Estimates from a network trained on simulations for real and hypothetical materials.

Formula, Method, Shortest distance across [Å]
HfO2(110) (Pca2_1) on top of PdSb2(100) (Pa-3), ML-r2SCAN+rVV10, 2.1